Estimates for ideal, clean interfaces

We ran ML-predicted r2SCAN+rVV10 on hexagonal ZrNi3(10-10)/chalcopyrite MgGeP2(110) (remark: this method failed a lab check: work of separation) and found that its work of separation (WoS) is 3.09 J m⁻².